All values below are estimates from a machine-learned model of what the named method would give, not calculations or measurements. Some random noise has been added.

Result for substitutional Zn at the buried interface of NiGe (MnP type)-covered Si(110) (remark: an idealized interface), ML-predicted r2SCAN level, solute segregation energy (energy with the dopant at its preferred interface site less that with it in the semiconductor): -2.0 eV.
Here the segregation energy (dopant energy at the best interface site minus that inside the semiconductor) for one Al atom in place of a host Si atom at an interface site in the Lu/Si(111) stack (remark: an idealized interface) is given by ML-predicted r2SCAN as about -1.5 eV.
With exchange and correlation described by ML-predicted r2SCAN, the segregation energy per dopant atom for an interface between Cr3Ga and Si(111) containing As on a host lattice site (remark: an idealized interface) is -0.38 eV.
Density functional theory with ML-predicted r2SCAN puts the segregation energy per dopant atom for a single S interstitial sitting between the PdGe film and the Si(111) surface (remark: an idealized interface) at about -2.48 eV.
For the segregation energy (minimum dopant energy over interface sites minus its energy within the semiconductor) for an interface between La3In and Si(001) containing B on the Si sublattice (remark: an idealized interface), the ML-predicted r2SCAN value is -0.8 eV.
When the F_i defect at the Ti3Cu4/Si(001) interface (remark: an idealized interface) is treated with ML-predicted r2SCAN, the segregation energy (best interface site versus semiconductor bulk, negative values favour pile-up) is about -1.6 eV.
In ML-predicted r2SCAN, the segregation energy (dopant energy at the best interface site minus that inside the semiconductor) associated with the C_i defect at the GdSi2/Si(110) interface (remark: an idealized interface) is -2.3 eV.
For the Nb3Ga/Ge(110) heterointerface hosting Co at an interstitial site (remark: an idealized interface), the interface segregation energy (lowest-energy interface site minus semiconductor bulk site) at the ML-predicted r2SCAN level of theory is -2.1 eV.
Applied to Te substituting for Si at the Si(111) face beneath a layer of PtGe (remark: an idealized interface), ML-predicted r2SCAN gives the segregation energy per atom (most stable interface position minus a position inside the semiconductor) as -1.40 eV.
What does ML-predicted r2SCAN give for the dopant segregation energy (best interface site relative to the semiconductor interior, negative if the interface is preferred) of a single B atom replacing Si at the interface between Lu and Si(110) (remark: an idealized interface)? -0.7 eV.
As for an interstitial Cu atom at the interface between Sc2Pt (relaxed from COD 2106085) and Si(111) (remark: an idealized interface), the segregation energy (minimum dopant energy over interface sites minus its energy within the semiconductor) with ML-predicted r2SCAN comes out at -1.25 eV.
The ML-predicted r2SCAN prediction for the segregation energy (final minus initial energy as the dopant leaves the semiconductor interior for the best interface site) of N on the Ge sublattice in the interfacial region of Os/Ge(111) (remark: an idealized interface) is -2.01 eV.
ML-predicted r2SCAN | Pt2Si (ThH2 type) on Si(111) with an extra Ti atom between lattice sites at the interface (remark: an idealized interface) | interface segregation energy (referenced to the dopant inside the semiconductor, negative if the best interface site attracts it) | -2.11 eV
